# Approximate values from a learned model for materials that may not exist

Calculations on the (100) surface of In2S3 [Pnma] (from the bulk band edges) with ML-r2SCAN+rVV10 yield an ionisation energy of 6.84 eV.
With ML-HSE06, we obtain for the (1 0 1) surface of tetragonal Gd2SiO5 [I4/m] (from the bulk band edges) an ionisation energy of 7.01 eV.
With ML-HSE06, we obtain for the (0 0 1) surface of monoclinic ZnBi2F8 [P2_1/c] (from the bulk band edges) an ionisation energy of 8.45 eV.
With ML-r²SCAN, we obtain for the (1 1 0) surface of cubic KCdF3 [Pm-3m] (from the bulk band edges) an ionisation energy of 7.54 eV.
With ML-r²SCAN, we obtain for the (10-10) surface of rhombohedral NaBaPO4 [R3m] (from the bulk band edges) an ionisation energy of 4.93 eV.
With ML-r2SCAN+U, we obtain for the (1 2 0) surface of orthorhombic Pt2TiO6 [Pmn2_1] (from the bulk band edges) an ionisation energy of 6.90 eV.
Calculations on the (0 0 1) surface of orthorhombic Ba2GeTe4 [Pnma] (from the bulk band edges) with ML-r2SCAN+rVV10 yield an ionisation energy of 4.23 eV.
With ML-r²SCAN, we obtain for the (0 2 -3) surface of triclinic BiSi2Se6 [P-1] (from the bulk band edges) an ionisation energy of 5.85 eV.
Calculations on the (0 1 0) surface of orthorhombic Ge2TeSe [Pmc2_1] (from the bulk band edges) with ML-HSE06 yield an ionisation energy of 4.51 eV.
With ML-HSE06, we obtain for the (0 1 1) surface of triclinic SrCa2Co2Sn2Te5 [P-1] (from the bulk band edges) an ionisation energy of 4.67 eV.
Calculations on the (101) surface of Cs3ZnBr5 [I4/mcm] (from the bulk band edges) with ML-HSE06 yield an ionisation energy of 6.92 eV.
Calculations on the (1 1 0) surface of orthorhombic Al3CdTe3As3 [Pmmm] (from the bulk band edges) with ML-r2SCAN+rVV10 yield an ionisation energy of 5.20 eV.
Calculations on the (11-20) surface of hexagonal Ba4BeCuMo2O12 [P6_3mc] (from the bulk band edges) with ML-r²SCAN yield an ionisation energy of 4.85 eV.
Calculations on the (0 1 1) surface of triclinic Cr3(AsO4)2 [P-1] (from the bulk band edges) with ML-HSE06 yield an ionisation energy of 6.06 eV.
Calculations on the (0 1 0) surface of orthorhombic BaAs2O4 [Pnma] (from the bulk band edges) with ML-HSE06 yield an ionisation energy of 6.28 eV.
With ML-r2SCAN+U, we obtain for the (0001) surface of rhombohedral NbCoO3 [R-3] (from the bulk band edges) an ionisation energy of 4.20 eV.
With ML-HSE06, we obtain for the (1 0 0) surface of orthorhombic KCaAsO4 [Pnma] (from the bulk band edges) an ionisation energy of 5.90 eV.
Calculations on the (10-1) surface of SrLaNdAg2Te3S2 [P-1] (from the bulk band edges) with ML-HSE06 (remark: 4f levels left out) yield an ionisation energy of 5.10 eV.
Calculations on the (3 1 -1) surface of monoclinic Sr2Ru3O8 [C2/m] (from the bulk band edges) with ML-r²SCAN yield an ionisation energy of 4.52 eV.
With ML-HSE06, we obtain for the (10-11) surface of DyBO3 [P63/mmc] (from the bulk band edges) (remark: 4f levels left out) an ionisation energy of 6.50 eV.
Calculations on the (1 1 0) surface of cubic Sr(PO3)2 [Pa-3] (from the bulk band edges) with ML-r²SCAN yield an ionisation energy of 8.20 eV.
Calculations on the (-1 1 1) surface of monoclinic MnNbVO6 [Cm] (from the bulk band edges) with ML-HSE06 yield an ionisation energy of 7.21 eV.
With ML-HSE06, we obtain for the (1 0 0) surface of monoclinic NbV3O10 [P2_1] (from the bulk band edges) an ionisation energy of 9.09 eV.
Calculations on the (100) surface of Cs3In7GaSn3P17 [P21] (from the bulk band edges) with ML-HSE06 yield an ionisation energy of 3.78 eV.